Learned estimates of DFT results for known or invented materials (not calculations)

Mg3SeTe2 [Cmc21, orthorhombic], P-for-Te substitution by an ML model of the study of a defect (r2SCAN, against HSE06's band edges, with one trapped carrier's self-interaction removed) (remark: further charges may be stable) → energy of formation of the defect with the Fermi energy at the gap centre, in the growth limit that favours it 0.65 eV
V on an O-terminated diamond(100) substrate by ML-r2SCAN with HSE06 band edges (remark: this method failed a lab check) → n-type Schottky barrier 2.86 eV
amorphous Si80Al10B10 oxide by ML-r2SCAN+rVV10 (remark: a learned potential made the glass) → formation energy -2.94 eV/atom
Ta48TeC24N7 [R3, rhombohedral], paired Ta-on-C and C-on-Ta antisites, charge: 0 by ML-r2SCAN meta-GGA → antisite pair formation energy (nearby sites) 6.72 eV
Pa4Si5P2O25 [C2], S on P's site by ML-HSE06 hybrid DFT (remark: further charges may be stable) → ε(+/0) − E_v 3.71 eV
HfTmN2 [Imma, orthorhombic] by ML-r2SCAN meta-GGA → plasma frequency ω_p 6.53 eV
amorphous As79Zr21 oxynitride with 23% N by ML-r2SCAN with HSE06's shift (remark: a learned potential made the glass; this method failed a lab check) → predicted optical band gap (Tauc) 3.56 eV
tetragonal MoO2(100) contact on tetragonal ZnSnAs2(101) by ML-r2SCAN+rVV10 with HSE06 band edges (remark: this method failed a lab check) → n-type Schottky barrier 0.52 eV